Calculated results with some random noise added

Interstitial Hf diffusion in CdTe (cadmium telluride) (q=+4) was studied in approximate r²SCAN, where its energy barrier for three-dimensional migration equals 1.47 eV.
Interstitial Cu diffusion in tetragonal ZrO$_2$ (zirconium oxide) [P4$_2$/nmc] (tetragonal, q=+2, unpaired electrons: 1) was studied in approximate r²SCAN (remark: r2SCAN's barrier changed by +0.36 eV from the smaller supercell to the larger, so it may not be converged in the cell's size; With this defect the whole of the smaller supercell can distort from the tetragonal structure, and fall in r2SCAN by 0.7 eV; The lowest form's or the saddle's largest moves, in the smaller cell and then in HSE06, add up to over 0.8 Å, so HSE06's value is less sure), where its energy barrier for three-dimensional migration equals 1.79 eV.
Co migration by the interstitial mechanism in In2O3 [Ia-3] (bixbyite, charge +3) was studied in approximate r²SCAN (remark: At the highest saddle the closed shell isn't the lowest electronic state; If the spin changes on the way, to 2 unpaired electrons, the barrier in r2SCAN in the smaller cell could be as low as 1.27 eV; If the spin changes on the way, to 4 unpaired electrons, the barrier in r2SCAN could be as low as 1.04 eV; If the spin changes on the way, to 4 unpaired electrons, the barrier in HSE06 could be as low as 0.83 eV), where its energy barrier for three-dimensional migration equals 1.97 eV.
Within approximate HSE, Pd migration by the interstitial mechanism in Si3N4 [P63/m] (β-phase, charge 0) is found to have a [0 0 1] migration barrier of 0.28 eV.
N migration by the vacancy mechanism in SrTiO3 [I4/mcm] (tetragonal, on O's site, paired with a vacancy of O, charge +1) was studied in approximate r²SCAN (remark: The test that the top is a first-order saddle didn't settle), where its energy barrier for three-dimensional migration equals 1.48 eV.
Within approximate r²SCAN, vacancy-assisted diffusion of substitutional Cd on Zn sites in ZnSe (zinc selenide) (q=-2) is found to have an energy barrier for three-dimensional migration of 1.02 eV.
Interstitial Al diffusion in tetragonal HfSiO$_4$ [I4$_1$/amd] (zircon-type, q=+3) was studied in approximate HSE, where its [0 0 1] migration barrier equals 0.56 eV.
Within approximate r²SCAN, interstitial Pt diffusion in MgO (magnesium oxide) (q=0) is found to have an energy barrier for three-dimensional migration of 0.73 eV.
Vacancy-assisted diffusion of substitutional N on Se sites in hexagonal WSe$_2$ (tungsten selenide) [P6$_3$/mmc] (bulk 2H, q=+1) was studied in approximate HSE, where its E$_{mig}$ within the (0 0 1) plane equals 3.99 eV.
Within approximate HSE, interstitial Fe diffusion in cubic Sc$_2$O$_3$ (scandium oxide) [Ia-3] (bixbyite, q=+3, unpaired electrons: 5) is found to have an energy barrier for three-dimensional migration of 1.54 eV.
Within approximate r²SCAN, Ta migration by the interstitial mechanism in HfO2 [Pca21] (polar orthorhombic, charge +2, unpaired electrons: 1) (remark: r2SCAN's barrier changed by +0.33 eV from the smaller supercell to the larger, so it may not be converged in the cell's size) is found to have a [0 0 1] migration barrier of 2.15 eV.
Interstitial Mg diffusion in Ge (q=+2) was studied in approximate HSE, where its energy barrier for three-dimensional migration equals 0.93 eV.
Within approximate HSE, Br migration by the interstitial mechanism in GeO2 [P42/mnm] (rutile, charge -1) is found to have an energy barrier for three-dimensional migration of 1.25 eV.
Ru migration by the interstitial mechanism in InP [F-43m] (zinc-blende, charge +1, unpaired electrons: 3) was studied in approximate r²SCAN (remark: The search reached its limit of time before it had tried every likely hop, so a lower path is likelier than usual), where its energy barrier for three-dimensional migration equals 0.82 eV.
H migration by the interstitial mechanism in InGaAs2 [P-4m2] (ordered zinc-blende, charge +1) was studied in approximate r²SCAN, where its [0 1 0] migration barrier equals 0.85 eV.
Within approximate r²SCAN, C migration by the vacancy mechanism in Ga2O3 [C2/m] (β-phase, on O's site, paired with a vacancy of O, charge 0) is found to have a [0 1 0] migration barrier of 2.61 eV.